Estimates, from a fitted model

Ca0.4Ba0.6H2O2 (ML-estimated elastic constant C11: 110 gigapascals)